Values estimated by a neural network for possibly hypothetical materials (not calculations)

Task: estimate the ML model of a learned potential result for a-Ge8As9Sb11Se72 (at.%).
Answer: mass density 4.44 g/cm^3

Q: What does ML-r2SCAN give for a (010)-oriented RhNbTa3O3 surface (Amm2)?
A: The work function φ is 4.20 eV.